{"compound": "a-Ge₂₄.₆Ti₆.₇La₂.₄O₆₆.₃", "method": "ML-DFT-r2SCAN", "remark": "a learned potential made the glass", "static dielectric constant": 9.1}
{"compound": "a-In₂₄.₄Al₁₃.₂Ga₂.₄O₆₀", "method": "ML-DFT-r2SCAN", "remark": "a learned potential made the glass", "static dielectric constant": 13.4}